Machine-learning estimates for materials that may not exist:

With ML-DFT-r2SCAN, we obtain for PrWAsO6 (P2/c) (remark: 4f levels left out) a predicted band gap of 3.86 eV.
With ML-DFT-r2SCAN, we obtain for Sm₂Cu₂Tl (Cmmm) (remark: 4f levels left out) a predicted band gap of 0.00 eV.